formula; symmetry; theory; reflectance (633 nm) [%]
ScTa5FeRu2; Cm; ML-r²SCAN; 57.5